Within ML-r2SCAN+rVV10, Sr2CuO2I2 (I4/mmm) is found to have a mean sound speed of 2.40 km/s. Within ML-r²SCAN, Ta3Zn10Cu4Ni8Rh5 (P-3m1) is found to have a mean sound speed of 2.77 km/s. Within ML-r²SCAN, ordered Zr0.5Ti0.5Sb0.5As0.5 (P63mc) is found to have a mean sound speed of 3.48 km/s. Within ML-r²SCAN, InTlF6 (P21/m) is found to have a mean sound speed of 2.29 km/s. Within ML-r2SCAN+rVV10, MnAg2P2S6 (C2/c) is found to have a mean sound speed of 2.42 km/s. Al6Pt5 (C2/m) was studied in ML-r²SCAN, where its mean sound speed equals 2.75 km/s. Within ML-r²SCAN, Ta5Nb2Ti5 (C2/m) is found to have a mean sound speed of 2.39 km/s. Heusler TiRu2Si was studied in ML-r²SCAN, where its mean sound speed equals 4.59 km/s. Within ML-r²SCAN, Ni11Ti (Cmmm) is found to have a mean sound speed of 3.74 km/s. CuNb2O6 (Immm) was studied in ML-r²SCAN, where its mean sound speed equals 4.69 km/s. PdHfSbAs (P-6m2) was studied in ML-r²SCAN, where its mean sound speed equals 2.24 km/s. GaFeTa6 (Pm-3) was studied in ML-r²SCAN, where its mean sound speed equals 2.84 km/s. La21Co35SbPt4 (I4mm) was studied in ML-r²SCAN, where its mean sound speed equals 1.93 km/s. Rb2Au6Zn3 (R-3c) was studied in ML-r²SCAN, where its mean sound speed equals 1.45 km/s. Within ML-r2SCAN+rVV10, GaInMnTe4 (I-4) is found to have a mean sound speed of 1.88 km/s. Within ML-r²SCAN, RuZn4Au5 (P4/mmm) is found to have a mean sound speed of 1.69 km/s.